Machine-learning estimates, not calculations

formula  space group  system  theory  remark  result
cuprite Cu2O  -  C-on-O substitution adjacent to a Na-on-Cu substitution  ML-HSE06  shallow levels aren't counted  E(0/-1) - E_VBM 0.94 eV
Si  -  vacancy adjacent to interstitial N  ML-HSE06  shallow levels aren't counted  E(0/-1) - E_VBM 0.78 eV
monoclinic ordered Hf0.5Zr0.5O2  Pc, #7  Ta-on-Zr substitution adjacent to a Ti-on-Hf substitution, compositionally ordered alloy  ML-estimated HSE06  shallow levels aren't counted  E(-2/-3) - E_VBM 5.38 eV
rutile O2Sn  -  In-on-Sn substitution adjacent to a Ti-on-Sn substitution  estimated HSE06  shallow levels aren't counted  E(0/-1) - E_VBM 0.89 eV
beta-N4Si3  -  Al-on-Si substitution adjacent to a Se-on-N substitution  surrogate HSE06  shallow levels aren't counted  E(+1/0) - E_VBM 0.22 eV
baddeleyite-type HfO2  -  Fe-on-Hf substitution adjacent to an O interstitial  ML-HSE06  shallow levels aren't counted  E(0/-1) - E_VBM 1.45 eV
zinc-blende GaAs  F-43m  La on Ga's site next to interstitial C  estimated HSE06  shallow levels aren't counted  E(+1/0) - E_VBM 0.27 eV
alpha-quartz SiO2  P3221  vacancy of O next to interstitial Cu  ML-HSE06  shallow levels aren't counted  E(0/-1) - E_VBM 6.13 eV
ZnTe (zinc telluride)  -  F-on-Te substitution adjacent to interstitial Cu  ML-predicted HSE06  shallow levels aren't counted  E(0/-2) - E_VBM 2.15 eV
Ge  -  interstitial Li adjacent to interstitial N  ML-predicted HSE06  shallow levels aren't counted  E(+1/0) - E_VBM 0.08 eV
MgO (magnesium oxide)  -  Sr-on-Mg substitution adjacent to interstitial Li  ML-predicted HSE06  shallow levels aren't counted  E(+1/-1) - E_VBM 6.51 eV
h-BN  P63/mmc, #194  C-on-B substitution adjacent to interstitial vanadium  estimated HSE06  shallow levels aren't counted  E(+3/+2) - E_VBM 1.08 eV